Estimated by a model fitted to DFT

Crystal; Symmetry; System; Method; Migration barrier [eV]
α-quartz SiO2; P3_221; diffusion of interstitial Ag, charge state +2; ML-predicted r2SCAN meta-GGA; 0.17